Q: What does ML-DFT-r2SCAN give for the Sn₃Sr₂BaO₉(10-1) surface (No. 5)?
A: The surface energy per unit area is 1.29 J m-2.

Task: estimate the ML-DFT-r2SCAN result for the ZnFe₄Ta(20-1) surface (No. 11).
Answer: surface energy per unit area 2.31 J m-2

Q: What does ML-DFT-r2SCAN give for the Pd₂NiSe₄(010) surface (No. 12)?
A: The surface energy per unit area is 0.44 J m-2.

Q: What does ML-DFT-r2SCAN give for the VTi₂CN₂(0001) surface (No. 160)?
A: The surface energy per unit area is 3.11 J m-2.

Q: What does ML-DFT-r2SCAN give for the Au₃Mn(112) surface (No. 129)?
A: The surface energy per unit area is 1.05 J m-2.

Q: What does ML-r2SCAN+rVV10 give for the Zn₃Ba₂Se₅(100) surface (No. 4)?
A: The surface energy per unit area is 0.56 J m-2.

Q: What does ML-r2SCAN+rVV10 give for the V₃Ta₁₃(001) surface (No. 38)?
A: The surface energy per unit area is 2.86 J m-2.

Task: estimate the ML-DFT-r2SCAN result for the (111) surface of SrMg4Al8 (I4/mmm).
Answer: surface energy per unit area 0.82 J m-2

Task: estimate the ML-DFT-r2SCAN result for the Sc₂Y₂Dy₃O₁₀(001) surface (No. 2).
Answer: surface energy per unit area 1.25 J m-2

Q: What does ML-DFT-r2SCAN give for the (110) surface of Zr5Ge4W3N13 (Cc)?
A: The surface energy per unit area is 1.61 J m-2.

Q: What does ML-DFT-r2SCAN give for the Zn₂ZrHfCa₄S₁₀(100) surface (No. 9)?
A: The surface energy per unit area is 0.59 J m-2.

Task: estimate the ML-DFT-r2SCAN result for the Ru₆Ta₅Mg(011) surface (No. 71).
Answer: surface energy per unit area 2.48 J m-2

Q: What does ML-DFT-r2SCAN give for the Pt₂PdTi₂(100) surface (No. 127)?
A: The surface energy per unit area is 2.00 J m-2.

Q: What does ML-DFT-r2SCAN give for the Ti₃MgSc₂Ba₂O₁₂(101) surface (No. 1)?
A: The surface energy per unit area is 1.03 J m-2.

Task: estimate the ML-DFT-r2SCAN result for the MgLa₂Si₂(201) surface (No. 127).
Answer: surface energy per unit area 1.06 J m-2

Task: estimate the ML-DFT-r2SCAN result for the KAgSe₂(011) surface (No. 33).
Answer: surface energy per unit area 0.21 J m-2